Compound & Space group & Method & Remark & Highest Γ-point phonon frequency [cm-1] \\
\hline
RbLiSe (rubidium lithium selenide) & P4/nmm & ML-r2SCAN & without LO-TO splitting & 357 \\
PrSmH6O6 & P63/m & ML-r2SCAN & without LO-TO splitting & 3756 \\
AlGeTaO6 & R-3 & ML-r2SCAN & without LO-TO splitting & 840 \\
PrVAg3Bi2ClO8 & P-1 & ML-r2SCAN & without LO-TO splitting & 806 \\
Ni2V4O9 & C2/c & ML-r²SCAN+U & without LO-TO splitting & 701 \\
K2Cu3AlTe4 (potassium copper aluminum telluride) & C222 & ML-r2SCAN & without LO-TO splitting & 309 \\
Ba3NaGe3SbWO12 & P21/c & ML-r2SCAN & without LO-TO splitting & 876 \\
KCN3 & P-1 & ML-HSE06 & without LO-TO splitting & 2160 \\
ordered Sr0.75Ca0.25Se & Cmmm & ML-r²SCAN+rVV10 & without LO-TO splitting & 203 \\
Rb4Mg6ZrAg4Te12 & I-42m & ML-r²SCAN+rVV10 & without LO-TO splitting & 295 \\
CsCaAlV2O8 & P21/c & ML-r2SCAN & without LO-TO splitting & 1014 \\
Mn6Sc2S9 (manganese scandium sulfide) & P-31m & ML-r²SCAN+rVV10 & without LO-TO splitting & 333 \\
LaAlCTe & Aea2 & ML-r2SCAN & without LO-TO splitting & 813 \\
CaCd6B6Pd2O20 & P21 & ML-r2SCAN & without LO-TO splitting & 1382 \\
AgTiVO5 (silver titanium vanadium oxide) & P21 & ML-r2SCAN & without LO-TO splitting & 955 \\
ordered MnTe0.2S0.8 & I-4m2 & ML-r²SCAN+rVV10 & without LO-TO splitting & 318 \\